Surrogate-model predictions

* ZnTe (zinc telluride), interstitial sulfur (Sᵢ) diffusion, q = +1: estimated hybrid DFT (HSE06) migration barrier 0.71 eV
* tetragonal zirconia (P4₂/nmc, tetragonal), interstitial nickel (Niᵢ) diffusion, q = 0: ML-predicted DFT (r2SCAN) migration barrier 1.24 eV
* Nb (Im-3m), He migration by the interstitial mechanism, bcc: surrogate DFT (r2SCAN) migration barrier 0.32 eV
* GaAs (gallium arsenide), interstitial vanadium diffusion, q = +1: estimated hybrid DFT (HSE06) migration barrier 1.01 eV
* MgO (magnesium oxide), interstitial arsenic (Asᵢ) diffusion, q = +1: ML-hybrid DFT (HSE06) migration barrier 1.04 eV
* monoclinic hafnium oxide (P2₁/c, monoclinic), interstitial manganese (Mnᵢ) diffusion, q = +1: ML-estimated hybrid DFT (HSE06) migration barrier 3.08 eV
* GaSb (gallium antimonide), interstitial tin (Snᵢ) diffusion, q = +2: surrogate DFT (r2SCAN) migration barrier 1.16 eV
* bixbyite indium oxide (Ia3̄, cubic), interstitial aluminum (Alᵢ) diffusion, q = +1: surrogate hybrid DFT (HSE06) migration barrier 1.27 eV
* rhombohedral yttrium oxyfluoride (R3̄m, rhombohedral), interstitial antimony (Sbᵢ) diffusion, q = +5: ML-estimated DFT (r2SCAN) migration barrier 2.9 eV
* bixbyite yttrium oxide (Ia3̄, cubic), interstitial sulfur (Sᵢ) diffusion, q = -2: ML-hybrid DFT (HSE06) migration barrier 1.73 eV
* 3C-silicon carbide (F4̄3m, cubic), interstitial magnesium (Mgᵢ) diffusion, q = +2: surrogate DFT (r2SCAN) migration barrier 2.53 eV
* bixbyite scandium oxide (Ia3̄, cubic), interstitial niobium (Nbᵢ) diffusion, q = +2: estimated DFT (r2SCAN) migration barrier 2.43 eV
* zircon-type hafnium silicate (I4₁/amd, tetragonal), interstitial vanadium diffusion, q = 0: ML-hybrid DFT (HSE06) migration barrier 0.93 eV
* corundum alumina (R3̄c, rhombohedral), diffusion of aluminum-site nickel via aluminum vacancies, q = -2: ML-DFT (r2SCAN) migration barrier 2.48 eV
* CdTe (cadmium telluride), interstitial palladium (Pdᵢ) diffusion, q = +1: ML-predicted DFT (r2SCAN) migration barrier 0.31 eV
* BeO (P63mc), Ti migration by the vacancy mechanism, wurtzite, on Be's site, paired with a vacancy of Be, charge -2: estimated DFT (r2SCAN) migration barrier 2.29 eV
* rhombohedral lithium tantalate (R3c, rhombohedral), interstitial ruthenium (Ruᵢ) diffusion, q = +4: surrogate DFT (r2SCAN) migration barrier 2.37 eV
* hexagonal lanthanum oxide (P3̄m1, trigonal), interstitial rhenium (Reᵢ) diffusion, q = +3: estimated hybrid DFT (HSE06) migration barrier 2.07 eV
* TiO2 (I41/amd), Y migration by the interstitial mechanism, anatase, charge +3: ML-DFT (r2SCAN) migration barrier 1.23 eV
* InP (indium phosphide), diffusion of phosphorus-site tellurium via phosphorus vacancies, q = -2: ML-estimated DFT (r2SCAN) migration barrier 2.61 eV
* hcp titanium (P6₃/mmc, hexagonal), diffusion of titanium-site carbon via titanium vacancies: ML-predicted DFT (r2SCAN) migration barrier 1.56 eV